Estimated by a model fitted to DFT

We ran ML-estimated r2SCAN+rVV10 on the Al2SiO5(101)–CuZn(110) interface (remark: this method failed a lab check: a work of adhesion's change between two substrates) and found that its work of separation is 0.75 J/m².
We ran ML-estimated r2SCAN+rVV10 on a film of tetragonal Zr3Si(110) on cubic Ge(110) (remark: this method failed a lab check: work of separation) and found that its work of separation is 3.43 J/m².
We ran ML-estimated r2SCAN+rVV10 on Fd-3m NdMg2(111) on R-3 Mo3Te4(10-11) and found that its work of separation is 2 J/m².
We ran ML-estimated r2SCAN+rVV10 on Fm-3m Al(111) on P-6m2 NbN(10-10) and found that its work of separation is 2.14 J/m².